Learned estimates of DFT results for possibly hypothetical materials (not simulated directly)

We ran ML-r²SCAN+rVV10 with HSE06 band edges on R-3c InBO3(10-11) on R3m WS2(0001) and found that its ΔEv (InBO3 relative to WS2) is -2.37 eV.
When GdPtY3 (#62) is calculated with ML-r²SCAN, the ΔEf is -0.58 eV atom⁻¹.
We ran ML-r²SCAN on V_Mg (q = 0) in Sm4Mg3Al (#166) (under magnesium-rich conditions) and found that its ΔEf is 1.35 eV.
When bilayer PdNiTe4 is calculated with ML-r²SCAN+rVV10 (remark: this method failed a lab check), the interfacial work of separation is 0.624 J/m^2.
When indium boron tin oxide glass (In0.45B0.27Sn0.28O1.64) is calculated with ML-r²SCAN (remark: a learned potential made the glass), the static dielectric constant is 13.0.
When Au_Ca in Ca3SeS2 (#164) is calculated with ML-r²SCAN with HSE06 band edges (remark: further charges may be stable), the (0/-) thermodynamic transition level above the valence band edge is 1.03 eV.
We ran ML-r²SCAN on InCu on amorphous SiO2 (remark: a learned potential made the glass) and found that its work per unit area to separate the interface without relaxation is 0.04 J/m^2.
We ran ML-r²SCAN on Ba5IrIn5 (#187) and found that its ΔEf is -0.45 eV atom⁻¹.
When Ag_i in Rb3Ag3As2 (#166) (optimal growth conditions for forming the defect) is calculated with ML-r²SCAN+rVV10 with HSE06 band edges (remark: further charges may be stable), the defect formation energy with EF halfway between the VBM and CBM is 1.47 eV.
We ran ML-r²SCAN+rVV10 on amorphous Al50Si35Sc15 oxynitride with 50% N (remark: a learned potential made the glass) and found that its density (d) is 3.14 g/cm³.
We ran ML-r²SCAN on Sc4Al2V9Ge12 (#164) and found that its plasma frequency is 1.54 eV.
We ran ML-r²SCAN with HSE06 band edges on V_O in Y2Hf2O5Te2 (#139) (optimal growth conditions for forming the defect) (remark: further charges may be stable) and found that its defect formation energy with EF halfway between the VBM and CBM is 1.05 eV.
When amorphous Nb43W22Ti20Si15 oxide is calculated with ML-r²SCAN with HSE06's shift (remark: a learned potential made the glass; this method failed a lab check), the estimated Eg (Tauc) is 4.13 eV.
When a NdOBr(001)/Y2Si2O7(010) stack is calculated with ML-r²SCAN+rVV10 with HSE06 band edges (remark: 4f levels left out), the ΔEv (NdOBr relative to Y2Si2O7) is -1.62 eV.
We ran ML-r²SCAN on Ta2Ti6Pd3Rh (#119) and found that its ΔEf is -0.43 eV atom⁻¹.
We ran ML-r²SCAN+rVV10 on TaB(010) grown on NaTlO2(10-14) (remark: this method failed a lab check) and found that its separation work is 4.36 J/m^2.